Estimated by a model fitted to DFT

## Sc(0001) on MgTiO3(10−14)
estimated r²SCAN+rVV10 results
remark: this method failed a lab check: a work of adhesion's change between two substrates
work of separation: 2.17 J m-2

## FeB-type TiB(101)/TiSi2(111) [Fddd]
estimated r²SCAN+rVV10 results
work of separation: 3.73 J m-2

## orthorhombic CaZrO3(010)/cubic SrO(100)
estimated r²SCAN+rVV10 results
work of separation: 1.04 J m-2

## F-43m BP(110) on P-3m1 ZrS2(0001)
estimated r²SCAN+rVV10 results
work of separation: 0.33 J m-2

## α-W(110)/orthorhombic Hf3AlN(001)
estimated r²SCAN+rVV10 results
work of separation: 4.33 J m-2

## Fe(110) on TiAl-ended Ti3AlC(001) (antiperovskite structure)
estimated r²SCAN+rVV10 results
remark: this method has passed no lab check, and failed one on pairs that react
work of separation: 3.77 J m-2

## tetragonal VNi3(112)/cubic RuAl(110)
estimated r²SCAN+rVV10 results
work of separation: 5 J m-2

## D03-ordered Fe3Al(110)/B2 TbZn(110)
estimated r²SCAN+rVV10 results
work of separation: 3 J m-2

## α-Ta(110)/hexagonal NbAu2(10-11)
estimated r²SCAN+rVV10 results
work of separation: 4.73 J m-2

## orthorhombic YSi(010)/MAX-phase V2GaC(0001)
estimated r²SCAN+rVV10 results
work of separation: 2.74 J m-2

## tetragonal CdSnP2(100)/B3 BeTe(110)
estimated r²SCAN+rVV10 results
work of separation: 0.51 J m-2

## orthorhombic Pt3Ge2(001)/rhombohedral RbNdS2(0001)
estimated r²SCAN+rVV10 results
remark: this method failed a lab check: work of separation
work of separation: 0.44 J m-2

## cubic Sr3SnO(100)/bct In(001)
estimated r²SCAN+rVV10 results
work of separation: 1.19 J m-2

## body-centered cubic Nb(110)/body-centered cubic Li(111)
estimated r²SCAN+rVV10 results
work of separation: 1.79 J m-2

## rutile-type IrO2(100)/orthorhombic RuB2(110)
estimated r²SCAN+rVV10 results
work of separation: 3.41 J m-2

## tetragonal CoSn2(110)/cubic YB12(110)
estimated r²SCAN+rVV10 results
work of separation: 2.44 J m-2

## orthorhombic CoGe2(110)/trigonal Ti2O(01-11)
estimated r²SCAN+rVV10 results
work of separation: 3.45 J m-2

## bct In(110)/tetragonal TaRu(110)
estimated r²SCAN+rVV10 results
work of separation: 2.79 J m-2

## monoclinic NbTe2(20-1)/hexagonal Ho(0001)
estimated r²SCAN+rVV10 results
work of separation: 2.08 J m-2

## orthorhombic LaLuO3(001)/tetragonal ZnSnAs2(110)
estimated r²SCAN+rVV10 results
work of separation: 1.22 J m-2

## rhombohedral Ba3As2O8(01-12)/orthorhombic LaScO3(001)
estimated r²SCAN+rVV10 results
work of separation: 1.39 J m-2

## Zn(0001) on MgO(001)
estimated r²SCAN+rVV10 results
remark: this method failed a lab check: a work of adhesion's change between two substrates
work of separation: 0.51 J m-2

## monoclinic Ni3Sn4(001)/tetragonal InGaAs2(001) [zincblende (100)]
estimated r²SCAN+rVV10 results
remark: this method failed a lab check: work of separation
work of separation: 1.31 J m-2

## cubic ThO2(110)/monoclinic SrAl4O7(110)
estimated r²SCAN+rVV10 results
work of separation: 2.17 J m-2